Pa2Co2InBi in I-42d was studied in ML-r2SCAN+rVV10, where its estimated band gap equals 0.7 eV.
Within ML-r2SCAN+rVV10, Ca2BeAsP in C2/m is found to have an estimated band gap of 0.9 eV.
Within ML-r2SCAN+rVV10, triclinic Zn$_8$Ge$_3$Sb$_{13}$ in P1 is found to have an estimated band gap of 0.0 eV.
monoclinic Y$_3$MoO$_6$ in P2$_1$/c was studied in ML-r²SCAN, where its estimated band gap equals 1.8 eV.
Within ML-r2SCAN+U, trigonal Rb$_2$V$_3$Cl$_4$O$_3$ in P3 is found to have an estimated band gap of 0.5 eV.
Tl3WSe15S2 in R-3m was studied in ML-rev-vdW-DF2, where its estimated band gap equals 0.0 eV.
monoclinic Ca$_3$Mo$_2$NbAs$_6$ in C2/m was studied in ML-r²SCAN, where its estimated band gap equals 0.0 eV.
Within ML-r2SCAN+rVV10, orthorhombic AgTl$_2$CuS$_2$ in Ibam is found to have an estimated band gap of 0.3 eV.